{"compound": "Fe1 O3 Te1(001) surface", "space_group": "Pnma, orthorhombic", "method": "ML-RPBE", "ΔE_ads(OH) at the RPBE level [eV]": 0.54}
{"compound": "Ag3 As1 La1(201) surface", "space_group": "P4/nmm, tetragonal", "method": "ML-DFT (r2SCAN)", "r²SCAN adsorption energy of OH [eV]": -1.44}
{"compound": "Se1 Zr1(110) surface", "space_group": "I4_1md, tetragonal", "method": "ML-RPBE", "RPBE adsorption energy of H [eV]": -0.78}
{"compound": "N1 Ti2 Zr1(001) surface", "space_group": "C2/m, monoclinic", "method": "an ML model of the study of adsorption in HSE06+D4 (starting from r²SCAN's structures)", "N adsorption energy (HSE06+D4) [eV]": -3.42}
{"compound": "SrV6O11", "space_group": "P63/mmc", "system": "(10-11) surface", "method": "ML-RPBE", "RPBE adsorption energy of N [eV]": -0.31}
{"compound": "Pd1 Sb3 Sr1(112) surface", "space_group": "I4mm, tetragonal", "method": "ML-DFT (r2SCAN)", "r²SCAN adsorption energy of CO [eV]": -0.80}
{"compound": "ScNi6Ge4", "space_group": "R-3m", "system": "(10-14) surface", "method": "ML-DFT (r2SCAN)", "E_ads(O) from r2SCAN [eV]": -0.98}
{"compound": "C1 N4 Y3(01-18) surface", "space_group": "R-3m, rhombohedral", "method": "ML-RPBE", "RPBE adsorption energy of C [eV]": 3.20}
{"compound": "Ba3 In1 La3 Pt7 Sn8(110) surface", "space_group": "P4bm, tetragonal", "method": "an ML model of the study of adsorption in HSE06+D4 (starting from r²SCAN's structures)", "S adsorption energy (HSE06+D4) [eV]": -2.06}
{"compound": "Am2NCl3", "space_group": "Pbcn", "system": "(010) surface", "method": "an ML model of the study of adsorption in HSE06+D4 (starting from r²SCAN's structures)", "H adsorption energy (HSE06+D4) [eV]": 0.39}
{"compound": "Mo3 Si1(110) surface", "space_group": "Pm-3n, cubic", "method": "ML-RPBE", "RPBE adsorption energy of O [eV]": -1.01}
{"compound": "YInCo2Pd2Pt", "space_group": "Pm", "system": "(110) surface", "method": "ML-RPBE", "RPBE adsorption energy of H [eV]": -0.47}
{"compound": "Y2CuGeBi", "space_group": "P63/mmc", "system": "(20-21) surface", "method": "ML-RPBE", "ΔE_ads(OOH) at the RPBE level [eV]": 1.65}
{"compound": "In1 Ni2 O4(100) surface", "space_group": "Fd-3m, cubic", "method": "ML-RPBE", "ΔE_ads(COOH) at the RPBE level [eV]": -0.77}
{"compound": "Al37 O40 Os2(001) surface", "space_group": "P-1, triclinic", "method": "an ML model of the study of adsorption in HSE06 (starting from r²SCAN's structures)", "HSE06 adsorption energy of CO [eV]": -0.90}
{"compound": "Ti2MnGa", "space_group": "Fm-3m", "system": "(110) surface", "method": "ML-RPBE", "RPBE adsorption energy of H [eV]": -1.00}